Machine-learning estimates, not calculations

rutile GeO2 in P42/mnm, nearest-neighbour pair of the O_i defect and Be substituting for Ge
functional: ML-estimated HSE06
remark: shallow levels aren't counted
-1/-2 charge-state transition energy above the VBM: 2.16 eV

rutile TiO2, complex of In substituting for Ti and a Mn atom at an interstitial site
functional: ML-HSE06
remark: shallow levels aren't counted
+3/+2 level relative to the VBM: 1.23 eV